Machine-learning estimates, not calculations

According to estimated r²SCAN+rVV10, Tl (0001) on ReO$_3$ (110) (remark: this method has passed no lab check, and failed one on pairs that react) has an ideal work of separation (W$_{sep}$) of 0.72 J/m2.
According to estimated r²SCAN+rVV10, tetragonal TaP (103)/cubic NbN (100) has a separation work of 1.94 J/m2.
At the estimated r²SCAN+rVV10 level, Au (001) on Sn-terminated Zr$_2$SnC (0001) (remark: this method has passed no lab check, and failed one on pairs that react) shows an ideal work of separation (W$_{sep}$) of 2.35 J/m2.
According to estimated r²SCAN+rVV10, tetragonal Co$_2$B (101)/anti-Ruddlesden–Popper Ca$_4$Bi$_2$O (001) (remark: this method failed a lab check: work of separation) has a separation work of 1.56 J/m2.
At the estimated r²SCAN+rVV10 level, L-Mg$_2$NF (101)/monoclinic V$_2$O$_5$ (001) shows a separation work of 0.83 J/m2.
According to estimated r²SCAN+rVV10, cubic CoGa (110)/bcc Cr (100) has a separation work of 3.34 J/m2.
At the estimated r²SCAN+rVV10 level, trigonal CaMg$_2$Bi$_2$ (0001)/cubic InSb (111)A shows a separation work of 0.91 J/m2.
At the estimated r²SCAN+rVV10 level, I4/mmm Ba2SnO4(001) on F-43m AlP(110) shows a separation work of 0.8 J/m2.
According to estimated r²SCAN+rVV10, tetragonal BaMoO$_4$ (001)/tetragonal MgAs$_4$ (100) has a separation work of 0.52 J/m2.
According to estimated r²SCAN+rVV10, monoclinic Ir$_4$Si$_5$ (001)/tetragonal LaOF (101) (remark: this method failed a lab check: work of separation) has a separation work of 1.58 J/m2.
At the estimated r²SCAN+rVV10 level, fcc Au (100)/face-centered cubic Ni (111) shows a separation work of 3.32 J/m2.
According to estimated r²SCAN+rVV10, cubic FeNi$_3$ (100)/trigonal SrZn$_2$P$_2$ (0001) (remark: this method failed a lab check: work of separation) has a separation work of 2.68 J/m2.
At the estimated r²SCAN+rVV10 level, orthorhombic LaRh (111)/orthorhombic CoGe$_2$ (110) shows a separation work of 2.65 J/m2.
According to estimated r²SCAN+rVV10, Fm-3m Pd(100) on Fd-3m Si(100) (remark: this method failed a lab check: work of separation) has a separation work of 5.23 J/m2.
At the estimated r²SCAN+rVV10 level, Bi(0001) on B-ended TiB2(0001) (aluminium diboride structure) (remark: this method has passed no lab check, and failed one on pairs that react) shows an ideal work of separation (W$_{sep}$) of 1.44 J/m2.
At the estimated r²SCAN+rVV10 level, C40 NbGe$_2$ (0001)/hexagonal AuSn (10$\bar{1}$0) shows a separation work of 1.7 J/m2.
According to estimated r²SCAN+rVV10, Pt$_3$Sn (111) on Ti-terminated TiB$_2$ (0001) (remark: this method has passed no lab check, and failed one on pairs that react) has an ideal work of separation (W$_{sep}$) of 5.18 J/m2.
At the estimated r²SCAN+rVV10 level, NiAl (110) on NbN (110) (remark: this method has passed no lab check, and failed one on pairs that react) shows an ideal work of separation (W$_{sep}$) of 2.82 J/m2.
At the estimated r²SCAN+rVV10 level, trigonal SiTe$_2$ (01$\bar{1}$1)/cubic La (100) shows a separation work of 2.53 J/m2.
At the estimated r²SCAN+rVV10 level, cubic CoAl (100)/L12 ThRh$_3$ (110) shows a separation work of 5.17 J/m2.
According to estimated r²SCAN+rVV10, marcasite-type NiSb$_2$ (010)/monoclinic Ga$_2$Se$_3$ (010) (remark: this method failed a lab check: work of separation) has a separation work of 0.94 J/m2.
At the estimated r²SCAN+rVV10 level, tetragonal NaMgAs (001)/orthorhombic SiS$_2$ (010) shows a separation work of 0.22 J/m2.
According to estimated r²SCAN+rVV10, hexagonal Pd$_2$Si (0001)/trigonal SiTe$_2$ (0001) has a separation work of 1.47 J/m2.
At the estimated r²SCAN+rVV10 level, Pmmn Cu3Ge(001) on I41/amd YSi2(101) shows a separation work of 2.22 J/m2.
At the estimated r²SCAN+rVV10 level, cubic Laves phase HfMo$_2$ (100)/hexagonal Ta$_2$AlC (0001) shows a separation work of 5 J/m2.
According to estimated r²SCAN+rVV10, hexagonal Ta$_2$GaC (0001)/tetragonal Zr$_2$Ni (101) has a separation work of 3.95 J/m2.
At the estimated r²SCAN+rVV10 level, MAX-phase V$_2$GaC (0001)/hexagonal Na$_3$P (10$\bar{1}$0) (remark: this method failed a lab check: work of separation) shows a separation work of 0.9 J/m2.
According to estimated r²SCAN+rVV10, α-SrTa$_2$O$_6$ (100)/cubic SrO (100) has a separation work of 0.85 J/m2.
According to estimated r²SCAN+rVV10, hexagonal TiB$_2$ (10$\bar{1}$2)/orthorhombic PdSe$_2$ (001) (remark: this method failed a lab check: work of separation) has a separation work of 2.71 J/m2.
At the estimated r²SCAN+rVV10 level, Pt (001) on C-terminated Ti$_3$AlC (111) (remark: this method has passed no lab check, and failed one on pairs that react) shows an ideal work of separation (W$_{sep}$) of 5.54 J/m2.
According to estimated r²SCAN+rVV10, P63/m Ti3Se4(10-10) on Pnma Sr3SiO(100) (remark: this method failed a lab check: work of separation) has a separation work of 1.26 J/m2.
At the estimated r²SCAN+rVV10 level, R-3m Bi2Se3(0001) on P-3m1 ZrS2(0001) shows a separation work of 0.23 J/m2.